At the ML-r²SCAN level, non-crystalline silicon strontium scandium oxynitride (Sr/(Si+Sr+Sc) = 0.44, Sc/(Si+Sr+Sc) = 0.11, N/(N+O) = 0.23) (remark: a learned potential made the glass) shows a predicted gap with tail states of 3.12 eV.
According to ML-HSE06, amorphous Si49Sc31Y13Ta7 oxide (remark: a learned potential made the glass) has a predicted gap with tail states of 5.50 eV.
According to ML-HSE06, non-crystalline Si0.54Al0.31Ta0.15O1.92 (remark: a learned potential made the glass) has a predicted gap with tail states of 5.07 eV.
According to ML-r²SCAN, non-crystalline silicon magnesium oxynitride (Mg/(Si+Mg) = 0.04, N/(N+O) = 0.29) (remark: a learned potential made the glass) has a predicted gap with tail states of 3.74 eV.
According to ML-r²SCAN, non-crystalline Si0.48Ti0.47Sr0.05O1.95 (remark: a learned potential made the glass) has a predicted gap with tail states of 3.16 eV.
According to ML-r2SCAN+D3, non-crystalline Ga0.29Ge0.13S0.58 (remark: a learned potential made the glass) has a predicted gap without tail states of 2.34 eV.
At the ML-r²SCAN level, non-crystalline lanthanum silicon oxynitride (Si/(La+Si) = 0.49, N/(N+O) = 0.3) (remark: a learned potential made the glass) shows a predicted gap with tail states of 3.20 eV.
According to ML-HSE06, non-crystalline Si0.43Al0.39La0.18O1.715 (remark: a learned potential made the glass) has a predicted gap with tail states of 5.61 eV.
According to ML-HSE06, non-crystalline silicon yttrium lanthanum oxynitride (Y/(Si+Y+La) = 0.37, La/(Si+Y+La) = 0.14, N/(N+O) = 0.1) (remark: a learned potential made the glass) has a predicted gap with tail states of 4.91 eV.
According to ML-r2SCAN+D3, amorphous Sb29Si14Ga6Se51 (remark: a learned potential made the glass) has a predicted gap without tail states of 1.51 eV.
According to ML-HSE06, amorphous As30Sb28Se42 (remark: a learned potential made the glass) has a predicted gap without tail states of 1.71 eV.
At the ML-HSE06 level, melt-quenched amorphous Al17.6Ta10.4Si6.6O65.5 (remark: a learned potential made the glass) shows a predicted gap with tail states of 4.98 eV.